ML-r2SCAN with HSE06 band edges predicts that Ga vacancy in SrLaGa3O7 [Cmm2] (remark: further charges may be stable) has a transition level ε(1+/0) measured from the VBM of 1.92 eV.

ML-HSE06 on a learned potential's paths gives Pb migration by the vacancy mechanism in Pb3SiS5 [Pnma] (charge: 2, path: the easiest) an activation energy for migration of 1.00 eV.

ML-r2SCAN and r2SCAN+rVV10 gives GeS [P4/nmm, tetragonal] an ε(0) of 86.

ML-r2SCAN+rVV10 gives Y2ZrGeSe6 [P2_1/m, monoclinic] a hole effective mass of 0.74 m_e.

ML-DFT-r2SCAN predicts that Sr4Ga5SeS10 [P-1, triclinic] has a G of 21.7 GPa.

ML-r2SCAN+rVV10 predicts that RbRaAsS4 [P2_1/m, monoclinic] (at 300 K) has a lattice thermal conductivity without isotope scattering of 0.50 W/(m·K).

ML-r2SCAN+rVV10 with HSE06 band edges gives Ag(111) on Rh2O3(100) (remark: this method failed a lab check) a Schottky barrier to the conduction band of 1.26 eV.

an ML model of a learned potential predicts that Ta0.62Si0.38O1.62N0.46 glass has a mass density (ρ) of 5.53 g/cm^3.